Surrogate-model predictions for materials that may not exist (not first-principles results).

[ML-r2SCAN+rVV10 shifted to the HSE06 gap] Tl2TcBr4Cl2 (C2/m, #12): ideal solar conversion efficiency of a 0.5 micron thick PV cell without phonon-assisted absorption = 9 %